Estimates, from a fitted model

For each compound: ML-estimated modulus of compression [gigapascals]; ML-estimated enthalpy of formation [eV/atom]; ML-estimated shear modulus [gigapascals]; ML-estimated Debye temperature [kelvin]; ML-estimated melting point [kelvins]
GdSbBr3Cl5 | 13, -1.36, 6.0, 135, 499
Mn1 N2 O18 S3 Sc2 | 39, -1.80, 20.6, 361, 895
NaFe₀.₆₈Sn₁.₃₂O₄ | 140, -1.90, 61, 486, 1551
GdAl0.5I1.5 | 25, -1.28, 14.0, 153, 1176
Ge1 Se4 Tl4 | 19, -0.40, 7.1, 113, 692
Ag2 Ni1 S2 Se2 Sr2 | 48, -1.11, 24.2, 199, 1352
F₂ | 4.0, -0.22, 3.52, 157, 78.0
Ca₀.₂₄₂₅Ba₀.₇₂₇₅Ti₀.₅₂Si₁.₅O₅ (C2/c) | 100, -3.29, 53, 497, 1678